Estimated by a model fitted to DFT

Q: What does ML-r2SCAN+rVV10 give for Ho2O2Se(01-11) covered by Cu(100) (remark: this method failed a lab check: work of separation)?
A: The work of separation is 1.3 J m⁻².

Task: estimate the ML-r2SCAN+rVV10 result for SrO(100) covered by LaAsTe(001).
Answer: work of separation 0.8 J m⁻²

Q: What does ML-r2SCAN+rVV10 give for La2O2S(01-11) covered by Ta3B2(100) (remark: this method failed a lab check: work of separation)?
A: The work of separation is 1.6 J m⁻².

Task: estimate the ML-r2SCAN+rVV10 result for MgCu2(111) covered by Zr3Al3C5(0001).
Answer: work of separation 3 J m⁻²

Task: estimate the ML-r2SCAN+rVV10 result for Sr2Nb5O9(001) covered by Ti2GaC(0001).
Answer: work of separation 2.5 J m⁻²

Task: estimate the ML-r2SCAN+rVV10 result for I4/mmm Hf3Te2(001) on P4/mmm MnAl(201).
Answer: work of separation 0.8 J m⁻²

Q: What does ML-r2SCAN+rVV10 give for LaFeO3(100) covered by CsHgF3(100)?
A: The work of separation is 1.7 J m⁻².

Q: What does ML-r2SCAN+rVV10 give for Ni3C(10-14) covered by V3Si(110)?
A: The work of separation is 6.2 J m⁻².

Q: What does ML-r2SCAN+rVV10 give for BaSe(100) covered by LiH(100)?
A: The work of separation is 0.3 J m⁻².

Q: What does ML-r2SCAN+rVV10 give for NaMgF3(101) covered by TiGa3(001) (remark: this method failed a lab check: work of separation)?
A: The work of separation is 1 J m⁻².

Task: estimate the ML-r2SCAN+rVV10 result for K3Sb(0001) covered by RbHoO2(0001).
Answer: work of separation 0.6 J m⁻²

Q: What does ML-r2SCAN+rVV10 give for trigonal GeO2(10-10) covered by V2GaC(0001) (remark: this method failed a lab check: work of separation)?
A: The work of separation is 4.3 J m⁻².